Machine-learning estimates, not calculations

crystal & symmetry & system & theory & result \\
\hline
corundum (Al2O3) & - & N_{O}-F_{i} associate & ML-estimated HSE & pairing energy (positive if bound) for N_{O} (q = +1) + F_{i} (q = 0) → (N_{O}–F_{i}) (q = +1) 2.18 eV \\
c-Si & - & Al_{Si}-N_{i} associate & surrogate HSE & pairing energy (positive if bound) for Al_{Si} (q = -1) + N_{i} (q = +1) → (Al_{Si}–N_{i}) (q = 0) 1.15 eV \\
monoclinic HfO2 & P2_1/c, #14 & Nb_{Hf}-P_{Hf} associate & ML-HSE & pairing energy (positive if bound) for Fermi level at the host's own trapped hole's level 0.23 eV \\